Values estimated by a neural network for known or invented materials (not first-principles results):

ML-r2SCAN meta-GGA run on LaP₂Pd₂Sr [P-3m1, trigonal] finished: estimated electronic band gap = 0.00 eV